Machine-learning estimates

rhombohedral NbPt<sub>2</sub>In<sub>4</sub> (R-3m) by ML-r2SCAN -> bulk modulus B<sub>0</sub> 114 GPa
tetragonal Zn<sub>3</sub>Ni<sub>3</sub>Si<sub>2</sub> (P4/mmm) by ML-r2SCAN, quasi-harmonic to first order -> average linear CTE at 300 K (r2SCAN) 16.0 ppm/K
ZnO (P63mc), In on Zn's site by ML-r2SCAN (remark: further charges may be stable) -> (0/+) CTL above the VBM 2.39 eV
melt-quenched amorphous Ga<sub>0.08</sub>Ge<sub>0.1</sub>Te<sub>0.82</sub> by ML-r2SCAN+D3 (remark: a learned potential made the glass) -> predicted energy gap excluding band tails 0.91 eV
C12H8Hg2Cl4N6 (P-1), (11-1) surface, from the bulk band edges by ML-HSE06 -> ionization potential 7.44 eV
ZrSiTe–1L ZrS<sub>3</sub> interface by ML-r2SCAN+rVV10 -> rigid work of separation 0.28 J m⁻²
triclinic Cu<sub>12</sub>Sn<sub>3</sub>PbO<sub>16</sub> (P-1) by ML-HSEsol -> static dielectric constant κ 12.8
tetragonal SrPd<sub>4</sub>P<sub>2</sub> (P4<sub>2</sub>/mnm) by ML-r2SCAN -> bulk modulus B<sub>0</sub> 133 GPa
triclinic CsSbTeO<sub>6</sub>(221) surface (P-1) by ML-r2SCAN -> ionization potential 6.23 eV
melt-quenched amorphous Ge<sub>0.09</sub>Si<sub>0.04</sub>Te<sub>0.62</sub>S<sub>0.25</sub> by ML-r2SCAN+D3 (remark: a learned potential made the glass) -> predicted energy gap excluding band tails 1.13 eV
monoclinic Cu<sub>2</sub>SbV<sub>2</sub>Te<sub>6</sub> (C2/m) by ML-r2SCAN+rVV10 -> predicted band-gap energy 0.00 eV
tetragonal Cu<sub>15</sub>IrB<sub>16</sub>S<sub>32</sub> (P-4) by ML-r2SCAN+rVV10 -> isotopically pure average lattice thermal conductivity at 300 K (r2SCAN, BTE) 6.1 W/mK